* monoclinic Be2PSb3Sn2 (C2): ML-r2SCAN volume per atom 25.8 Å³/atom
* tetragonal AlAu5BaY6Zn (I-42m): ML-r2SCAN (remark: probably metallic, and in good metals electrons carry most of the heat) κ_min 0.444 W/mK
* orthorhombic F5GaNi (Immm): ML-r2SCAN+U and HSE06 frequency ω of the strongest infrared-active mode 537 1/cm
* monoclinic NbO4Os (Pc): ML-r2SCAN highest magnetic moment on any atom 0.371 Bohr magnetons
* monoclinic F8SrY2 (P2): ML-r2SCAN frequency ω of the strongest infrared-active mode 329 1/cm
* Rb2CdAs2Se6 (P21/c): ML-r2SCAN+rVV10 elastic stiffness C13 12 GPa
* rhombohedral Ag2F6Pu (R-3): ML-r2SCAN+rVV10 and r2SCAN largest ωLO among the polar modes 506 1/cm
* Na2P3 (Fddd): ML-r2SCAN+rVV10 elastic stiffness C44 13.1 GPa
* tetragonal GeLi2S4Sn (I-42m): ML-r2SCAN shifted to the HSE06 gap + spin-orbit coupling predicted absorption onset energy minus bandgap 0.200 eV
* rhombohedral As3La8SiTe4 (R-3m): ML-r2SCAN+rVV10 interband contribution to ε2 at 0.75 eV 1.26
* trigonal As7Li12Nb2Pd10 (P-31m): ML-r2SCAN Drude plasma energy (maximum over directions) 2.80 eV
* GeIrSbO6 (P-31c): ML-r2SCAN+U predicted fundamental gap including spin–orbit effects 0.19 eV
* tetragonal Ba2Mg4Pd3Pt (P-4m2): ML-r2SCAN predicted fundamental gap including spin–orbit effects 0.00 eV
* C6H6ONBr (P21): ML-r2SCAN+rVV10 splitting of the top two valence bands 0.002 eV
* Mg5Zr7 (Cm): ML-r2SCAN ρλ along the most favorable axis 22.3 ×10⁻¹⁶ Ω m²
* tetragonal Cu2InSe4Tl (I-4): ML-r2SCAN infrared intensity sum 1001 km/mol
* Sc5Si3 on Si(001), with segregated Li: ML-r2SCAN with HSE06 band edges (remark: this method failed a lab check) Schottky barrier Φp 0.95 eV
* Ba2GaO3F (P4/nmm): ML-r2SCAN electron polaron binding energy 132 meV
* monoclinic S3SeSn2 (Cm): ML-r2SCAN+rVV10 shifted to the HSE06 gap direct absorption edge (α = 1 μm⁻¹) 2.33 eV
* YbIr2Ge3 (Pbcm): ML-r2SCAN SOC-corrected cohesive energy 5.04 eV atom⁻¹
* rhombohedral In3S6Sc (R3): ML-r2SCAN θ_Debye 311 K
* tetragonal La2Mo2N5 (P4/mmm): ML-r2SCAN interband contribution to ε2 at 5 eV 8.16
* rhombohedral Cd4MgSe5 (R3m): ML-r2SCAN+rVV10 predicted minimum direct energy gap 1.28 eV
* orthorhombic LiOPaSe2 (Cmcm): ML-r2SCAN + spin-orbit coupling spin splitting ΔCB 0.0 meV